Estimated by a model fitted to DFT

With ML-estimated r2SCAN+rVV10, we obtain for the CoSn2(110)/ThCu2P2(0001) interface (remark: this method failed a lab check: work of separation) a work of separation of 1.04 J/m².
Calculations on the Ni3Si(110)/In2O3(110) interface with ML-estimated r2SCAN+rVV10 (remark: this method failed a lab check: work of separation) yield a work of separation of 2.96 J/m².
Calculations on the WN(0001)/Ba3Nb2O8(0001) interface with ML-estimated r2SCAN+rVV10 (remark: this method failed a lab check: work of separation) yield a work of separation of 0.87 J/m².
With ML-estimated r2SCAN+rVV10, we obtain for Pm-3m SmRh(100) on Cmcm ScSi(111) a work of separation of 3.54 J/m².
Calculations on the KF(100)/Ca3VN3(100) interface with ML-estimated r2SCAN+rVV10 yield a work of separation of 0.64 J/m².
With ML-estimated r2SCAN+rVV10, we obtain for the ZrAl3(001)/ZnSnAs2(110) interface (remark: this method failed a lab check: work of separation) a work of separation of 1.45 J/m².
Calculations on Pnnm CrB4(001) on Pcca BiGaO3(010) with ML-estimated r2SCAN+rVV10 (remark: this method failed a lab check: work of separation) yield a work of separation of 0.96 J/m².
Calculations on the Nb5Si3(100)/K3AuO(100) interface with ML-estimated r2SCAN+rVV10 (remark: this method failed a lab check: work of separation) yield a work of separation of 2.05 J/m².
With ML-estimated r2SCAN+rVV10, we obtain for the HfSe3(001)/Cu2WS4(001) interface a work of separation of 0.24 J/m².
With ML-estimated r2SCAN+rVV10, we obtain for a film of Mo(110) on MgB-terminated MgB2(10−14) (remark: this method has passed no lab check, and failed one on pairs that react) a work of separation of 3.29 J/m².
With ML-estimated r2SCAN+rVV10, we obtain for P63/mcm Y5Si3(0001) on Fd-3m MgCu2(111) a work of separation of 2.98 J/m².
Calculations on the As(0001)/Pd2B(010) interface with ML-estimated r2SCAN+rVV10 yield a work of separation of 1.3 J/m².
Calculations on Fm-3m Ir(111) on P63/m Nb3Se4(10-10) with ML-estimated r2SCAN+rVV10 yield a work of separation of 2.34 J/m².
Calculations on the Mg(0001)/SrCl2(111) interface with ML-estimated r2SCAN+rVV10 (remark: this method failed a lab check: work of separation) yield a work of separation of 0.14 J/m².
With ML-estimated r2SCAN+rVV10, we obtain for the HoTe(100)/Sr3P4(010) interface (remark: this method failed a lab check: work of separation) a work of separation of 0.8 J/m².
Calculations on the V(111)/TaTe2(20-1) interface with ML-estimated r2SCAN+rVV10 yield a work of separation of 1.89 J/m².
Calculations on the NbIr(101)/monoclinic MoO2(100) interface with ML-estimated r2SCAN+rVV10 yield a work of separation of 3.14 J/m².
Calculations on the ZnGa2S4(100)/CaZnF4(001) interface with ML-estimated r2SCAN+rVV10 yield a work of separation of 0.38 J/m².
With ML-estimated r2SCAN+rVV10, we obtain for the Th(100)/SrRuO3(010) interface a work of separation of 5.58 J/m².
Calculations on the YCo5(11-21)/CaCl2(010) interface with ML-estimated r2SCAN+rVV10 (remark: this method failed a lab check: work of separation) yield a work of separation of 0.86 J/m².
Calculations on the TbAs(100)/cubic GeTe(110) interface with ML-estimated r2SCAN+rVV10 (remark: this method failed a lab check: work of separation) yield a work of separation of 0.7 J/m².
Calculations on the Ir2Si(001)/Pt(100) interface with ML-estimated r2SCAN+rVV10 yield a work of separation of 4.11 J/m².
Calculations on the MgBe2N2(10-11)/HfSe3(001) interface with ML-estimated r2SCAN+rVV10 yield a work of separation of 0.63 J/m².
With ML-estimated r2SCAN+rVV10, we obtain for the YPt3(110)/CoAl2O4(100) interface (remark: this method failed a lab check: work of separation) a work of separation of 2.52 J/m².
Calculations on the Ra(110)/TiTe2(0001) interface with ML-estimated r2SCAN+rVV10 yield a work of separation of 1.1 J/m².
Calculations on the Re(0001)/ZnTe(111)B interface with ML-estimated r2SCAN+rVV10 (remark: this method failed a lab check: work of separation) yield a work of separation of 2.16 J/m².
Calculations on the V(111)/Nb5Te4(110) interface with ML-estimated r2SCAN+rVV10 yield a work of separation of 2.19 J/m².
With ML-estimated r2SCAN+rVV10, we obtain for the PdAs2(100)/V(100) interface a work of separation of 3.95 J/m².
Calculations on the Sm2O2S(0001)/K2SnCl6(111) interface with ML-estimated r2SCAN+rVV10 yield a work of separation of 0.58 J/m².
Calculations on the SrPd5(0001)/B13C2(0001) interface with ML-estimated r2SCAN+rVV10 yield a work of separation of 4.19 J/m².
Calculations on the HfMo2(100)/VTc(110) interface with ML-estimated r2SCAN+rVV10 yield a work of separation of 4.81 J/m².
With ML-estimated r2SCAN+rVV10, we obtain for Fm-3m DyH2(110) on F-43m LiAlSi(110) (remark: this method failed a lab check: work of separation) a work of separation of 1.3 J/m².